According to ML-r²SCAN, Sr2Ir5Ge4 [Fmmm] has a states at the Fermi level of 0.394 per eV per atom.
According to ML-r²SCAN, HfZn4CuPt4Rh [C2/m] has a states at the Fermi level of 0.281 per eV per atom.
According to ML-r²SCAN, tetragonal Sc4Cu3Si2Ni3 [I-4m2] has a states at the Fermi level of 0.488 per eV per atom.
According to ML-r²SCAN, orthorhombic LaY5In6IrPt [Fmm2] has a states at the Fermi level of 0.510 per eV per atom.
According to ML-r²SCAN, NbMoRhIr [Pmmm] has a states at the Fermi level of 0.698 per eV per atom.
At the ML-r²SCAN level, hexagonal ScOs [P-6m2] shows a states at the Fermi level of 0.73 per eV per atom.
According to ML-r²SCAN, MgZnGa2 [P4/mmm] has a states at the Fermi level of 0.310 per eV per atom.
According to ML-r²SCAN, Mn2IrIn [P4/mmm] has a states at the Fermi level of 0.434 per eV per atom.
At the ML-r²SCAN level, Mg4RhZn [I422] shows a states at the Fermi level of 0.346 per eV per atom.
According to ML-r²SCAN, monoclinic CuGa [Cm] has a states at the Fermi level of 0.233 per eV per atom.
At the ML-r²SCAN level, rhombohedral Mg3Rh2In2 [R-3m] shows a states at the Fermi level of 0.442 per eV per atom.
According to ML-r2SCAN+U, triclinic Rb3Mo6O2(AuO4)2(Au2O7)4 [P-1] has a states at the Fermi level of 0.106 per eV per atom.